Estimates from a network trained on simulations for real and hypothetical materials (not calculations)

## Sr8Pd23AuO32 (I-4m2)
ML-DFT (r2SCAN) results
minimum Drude plasma frequency over polarization directions: 0.63 eV